Estimated by a model fitted to DFT

P2<sub>1</sub>/m TaSe<sub>3</sub>(001)/P-4m2 InGaSb<sub>2</sub>(112) [zincblende (110)]; ML-estimated r2SCAN+rVV10 (remark: this method failed a lab check: work of separation); work of separation 0.4 J/m²
P6<sub>3</sub>/mmc NiSb(10-10)/Pnma PbCl<sub>2</sub>(001); ML-estimated r2SCAN+rVV10 (remark: this method failed a lab check: work of separation); work of separation 0.27 J/m²
P4mm BaTiO<sub>3</sub>(100)/Fd-3m ZnAl<sub>2</sub>O<sub>4</sub>(100); ML-estimated r2SCAN+rVV10; work of separation 2.37 J/m²
Tl(0001) on top of LaInO<sub>3</sub>(100) (orthorhombic perovskite structure); ML-estimated r2SCAN+rVV10 (remark: this method failed a lab check: a work of adhesion's change between two substrates); work of separation 0.78 J/m²
Immm Ti<sub>3</sub>B<sub>4</sub>(001)/Pnma Ca<sub>2</sub>Ge(100); ML-estimated r2SCAN+rVV10 (remark: this method failed a lab check: work of separation); work of separation 1.57 J/m²
Pm-3m HoRh(100)/P6<sub>3</sub>mc CdBr<sub>2</sub>(0001) [4H polytype]; ML-estimated r2SCAN+rVV10 (remark: this method failed a lab check: work of separation); work of separation 1 J/m²
P6/mmm ScB<sub>2</sub>(11-20)/R-3m PdCoO<sub>2</sub>(01-15); ML-estimated r2SCAN+rVV10; work of separation 3.66 J/m²
P63/mmc Zr(10-10) on I41/amd CaCrO4(110); ML-estimated r2SCAN+rVV10 (remark: this method failed a lab check: work of separation); work of separation 5.67 J/m²
P63/mmc Ti3AlC2(0001) on Fd-3m MgCu2(100); ML-estimated r2SCAN+rVV10; work of separation 3.31 J/m²
CuZn(110) on V-ended V3Si(111) (A15 structure); ML-estimated r2SCAN+rVV10 (remark: this method has passed no lab check, and failed one on pairs that react); work of separation 3.61 J/m²
R3m NiS(11-20)/F-43m CdS(100); ML-estimated r2SCAN+rVV10 (remark: this method failed a lab check: work of separation); work of separation 0.49 J/m²
Ce(111) on top of Y-terminated YB<sub>2</sub>(11−21) (aluminium diboride structure); ML-estimated r2SCAN+rVV10 (remark: this method has passed no lab check, and failed one on pairs that react); work of separation 1.94 J/m²
Pm-3m LaSn<sub>3</sub>(110)/P2<sub>1</sub>2<sub>1</sub>2<sub>1</sub> ZnO<sub>2</sub>H<sub>2</sub>(001); ML-estimated r2SCAN+rVV10 (remark: this method failed a lab check: work of separation); work of separation 1.18 J/m²
Pm-3m HfIr<sub>3</sub>(111)/Pnma SrCaGe(001); ML-estimated r2SCAN+rVV10 (remark: this method failed a lab check: work of separation); work of separation 2.37 J/m²
P-31c Ti<sub>6</sub>O(0001)/P-3m1 Ti<sub>2</sub>O(0001); ML-estimated r2SCAN+rVV10; work of separation 4.8 J/m²
Pm-3m TiRe(100)/P4<sub>2</sub>/nmc Nb<sub>4</sub>O<sub>5</sub>(100); ML-estimated r2SCAN+rVV10; work of separation 4.46 J/m²